These calculated values have been blurred a little, so none is exact

1. monoclinic zirconia, $\mathrm{Ge_{Zr}}$–$\mathrm{Ta_{Zr}}$ center: approximate hybrid DFT (HSE06) binding energy for E$_{F}$ = E$_{v}$ + E$_{g}$/2 (energy released on pairing) 0.5 eV